Approximate values: calculated results with some random noise added.

The approximate DFT-r2SCAN prediction for the dopant energy at the interface relative to that in bulk GaN of substitutional P on the N site at the Al0.25Ga0.75N/GaN(0001) interface (0.71 x 10^14 cm^-2) is 0.0 eV.
The entry for Tl substituting for Ge or Si at the Si0.5Ge0.5/Si(110) heterointerface (1.19 x 10^14 cm^-2) (remark: the alloy is an ordered stand-in) records the approximate DFT-HSE06 dopant energy at the interface relative to that in bulk Si0.5Ge0.5 as -0.01 eV.
The acceptor ionization energy (0/−) that approximate DFT-r2SCAN assigns to Ti on Al's site next to Y on Al's site in wurtzite AlN (P63mc) is about 4.37 eV.
Question: For O-vacancy-assisted migration of O-site N in aluminum oxide (C2/m, No. 12, θ-phase, singly negative) (remark: At the highest saddle the closed shell isn't the lowest electronic state), what is the E_mig along [0 1 0] in approximate DFT-r2SCAN? Answer: about 4.62 eV.
Approximate DFT-HSE06 puts the metastable charge-state transition level (2−/3−) referenced to the VBM for La_Hf–Sr_Hf in monoclinic hafnia (P21/c, No. 14) at about 1.5 eV.
The approximate DFT-HSE06 functional places the metastable charge-state transition level (0/−) under the CBM for V_O–H_i in zircon-type ZrSiO4 at about 1.28 eV.
The short answer is that the approximate HSE06 with spin–orbit coupling CBO (second layer relative to the first layer) for In0.5625Al0.4375As0.5Sb0.5/AlSb on GaP0.0625Sb0.9375(001) is 0.65 eV.
With exchange and correlation described by approximate r2SCAN (Ansatz, on a learned potential's structure, mesh ang: 32), the segregation energy per defect for the Ru (11-23) GB (model 2) with two vacancies (one at the open lattice site, one at the tight lattice site) is about -1.6 eV.
